Estimated by a model fitted to DFT

The Si–P complex (Si_B–P_B) in hexagonal BN was studied in surrogate HSE06, where its binding energy Eb (P_B⁰ + Si_B⁺ ⇌ (P_B–Si_B)⁺, positive means attraction) equals 1.01 eV.